Properties predicted by machine learning for known or invented materials

Compound & Space group & Case & Theory & Remark & Result \\
\hline
Al$_{0.9375}$Ga$_{0.0625}$P$_{0.75}$Sb$_{0.25}$/GaAs heterojunction, pseudomorphic on GaAs(001) & - & - & ML-HSE06 + SOC & this method failed a lab check & hole barrier from the first layer into the second -0.32 eV \\
(11$\bar{2}$0)-oriented rhombohedral SrLa$_3$Al$_8$ surface & R3m, #160 & - & ML-r2SCAN & - & surface energy 1.10 J/m² \\
BaW3Ir4O12 & Im-3 & - & ML-HSE06 & - & estimated band gap 0.22 eV \\
1L PtSe$_2$ contacted by PtTe & - & - & ML-r²SCAN+rVV10 with HSE06 band edges & this method failed a lab check & electron barrier 0.84 eV \\
La14Mg14AlGa2Ir8 & Pmmn & (100) surface & ML-r2SCAN & - & work function 3.07 eV \\
amorphous Nb64Ta36 & - & - & ML-r2SCAN & a learned potential made the glass & formation energy 0.18 eV/atom \\
NdSb5O12 & R-3m & (01-15) surface, from the bulk band edges & ML-r²SCAN+U & 4f levels left out & ionization energy 7.05 eV \\
cubic VWFeCoSi$_2$ & P23, #195 & - & ML-r2SCAN & - & shear modulus 133 GPa \\